# A fitted model's guesses for real and hypothetical materials (not first-principles results)

ML-hybrid DFT (HSE06) run on Bi2 O13 Zr5 (space group #157) finished: estimated band gap with spin-orbit coupling = 3.67 eV
ML-DFT (r2SCAN) run on Cu4 Ni6 Rh8 Sr3 (space group #129) finished: highest plasma frequency = 3.54 eV